Estimated by a model fitted to DFT

* face-centered cubic Pb(100)/hexagonal Ru2B3(10-11) interface: estimated r2SCAN+rVV10 work of separation W_sep 1.85 J/m^2
* cubic ZrB12(100)/spinel MgSc2S4(100) interface: estimated r2SCAN+rVV10 (remark: this method failed a lab check: work of separation) work of separation W_sep 1.07 J/m^2